Estimated by a model fitted to DFT

Formula & Theory & Remark & Work of separation [J/m²] \\
\hline
Li$_{3}$Sb (110) (Fm-3m) with a Nb$_{2}$GaC (10-10) (P6$_{3}$/mmc) overlayer & ML-predicted r2SCAN+rVV10 & this method failed a lab check: work of separation & 1.2 \\
Na$_{2}$Te (110) (Fm-3m) with a Nb$_{3}$Sn (110) (Pm-3n) overlayer & ML-predicted r2SCAN+rVV10 & this method failed a lab check: work of separation & 1.3 \\
P6/mmm YGa2(11-20) on F-43m AlAs(111)A & ML-predicted r2SCAN+rVV10 & this method failed a lab check: work of separation & 2.1 \\
Ag (110) (Fm-3m) with a Mo$_{5}$Si$_{3}$ (110) (I4/mcm) overlayer & ML-predicted r2SCAN+rVV10 & - & 2.4 \\
Nb (100) (Im-3m) with a Mg (10-10) (P6$_{3}$/mmc) overlayer & ML-predicted r2SCAN+rVV10 & - & 2.4 \\
AlF$_{3}$ (10-11) (R-3c) with an Au (110) (Fm-3m) overlayer & ML-predicted r2SCAN+rVV10 & this method failed a lab check: work of separation & 0.3 \\
Pd$_{2}$Ge (11-21) (P-62m) with a Pd$_{16}$S$_{7}$ (110) (I-43m) overlayer & ML-predicted r2SCAN+rVV10 & - & 2.6 \\
R-3m RbPrSe2(0001) on Pbcn AlTaO4(001) & ML-predicted r2SCAN+rVV10 & - & 0.4 \\
I-42d CdSnP2(110) on I-42d AgInS2(110) & ML-predicted r2SCAN+rVV10 & - & 1.3 \\
Fm-3m Pd(100) on R-3m KDyS2(10-14) & ML-predicted r2SCAN+rVV10 & this method failed a lab check: work of separation & 1.7 \\
ZnSnSb$_{2}$ (100) (I-42d) with a Cu$_{2}$O (110) (Pn-3m) overlayer & ML-predicted r2SCAN+rVV10 & - & 0.9 \\
C2/m TiO(20-1) on Fm-3m Pt(111) & ML-predicted r2SCAN+rVV10 & - & 4.2 \\
P6/mmm AlB2(0001) on Fd-3m C(111) & ML-predicted r2SCAN+rVV10 & this method failed a lab check: work of separation & 5.2 \\
Ba$_{2}$NF (01-12) (R-3m) with a Be (0001) (P6$_{3}$/mmc) overlayer & ML-predicted r2SCAN+rVV10 & this method failed a lab check: work of separation & 0.8 \\
Na (110) (Im-3m) with a TaSe$_{3}$ (10-1) (P2$_{1}$/m) overlayer & ML-predicted r2SCAN+rVV10 & - & 1.1 \\
CaAl$_{4}$O$_{7}$ (100) (C2/c) with a Bi$_{2}$TeO$_{6}$ (110) (Cmce) overlayer & ML-predicted r2SCAN+rVV10 & - & 2.4 \\
YMg (100) (Pm-3m) with a HfB$_{2}$ (0001) (P6/mmm) overlayer & ML-predicted r2SCAN+rVV10 & - & 4.3 \\
MgPSe$_{3}$ (0001) (R-3) with a Ta (100) (Im-3m) overlayer & ML-predicted r2SCAN+rVV10 & this method failed a lab check: work of separation & 3.6 \\
YFeO$_{3}$ (001) (Pnma) with a LuS (100) (Fm-3m) overlayer & ML-predicted r2SCAN+rVV10 & this method failed a lab check: work of separation & 2.8 \\
Ga$_{2}$O$_{3}$ (01-12) (R-3c) with a ScSi (111) (Cmcm) overlayer & ML-predicted r2SCAN+rVV10 & this method failed a lab check: work of separation & 1.7 \\
Ni$_{3}$Si (100) (Pm-3m) with a Pd (111) (Fm-3m) overlayer & ML-predicted r2SCAN+rVV10 & - & 4.8 \\
HfPdSn (110) (F-43m) with a KF (100) (Fm-3m) overlayer & ML-predicted r2SCAN+rVV10 & - & 0.8 \\
MgSiN$_{2}$ (010) (Pna2$_{1}$) with an Ag$_{2}$ZnSiO$_{4}$ (010) (Pc) overlayer & ML-predicted r2SCAN+rVV10 & - & 1.7 \\
Fm-3m Cu(100) on Fm-3m Th(110) & ML-predicted r2SCAN+rVV10 & - & 2.7 \\